Machine-learning estimates, not calculations

surrogate HSE06 run on monoclinic HfO2, Ba_Hf-O_i pair finished: complex binding energy for total charge -4 = 0.04 eV